Formula	Space group	Functional	Result
Sr₂Cu(PO₄)₂	No. 12	ML-HSE	electronic contribution to the dielectric constant 2.66
BiIn₂₄Sc₇N₃₂	No. 1	ML-r²SCAN	r2SCAN electronic dielectric constant 7.39
Li₂PO₂N	No. 36	ML-r²SCAN	electronic contribution to the dielectric constant 2.85
KRe₂O(HPO₄)(PO₄)	No. 11	ML-HSE	electronic contribution to the dielectric constant 3.47
CdIn₃AsS₄	No. 1	ML-r²SCAN	electronic contribution to the dielectric constant 6.36
CoMnP₂O₇	No. 5	ML-HSE	electronic contribution to the dielectric constant 3.03
Be₄S₃Se	No. 131	ML-r²SCAN	r2SCAN electronic dielectric constant 5.12
Cd2AlPSe2	P3m1	ML-r²SCAN	r2SCAN electronic dielectric constant 6.70
Zn₂InPSe₂	No. 44	ML-r²SCAN	r2SCAN electronic dielectric constant 7.44
Tl₃BSe₂S	No. 11	ML-HSE	electronic contribution to the dielectric constant 8.1
Lu₁₂WMo₃Te₂O₃₆	No. 1	ML-r²SCAN	electronic contribution to the dielectric constant 4.37
BiGaO₄	No. 13	ML-r²SCAN	electronic contribution to the dielectric constant 6.86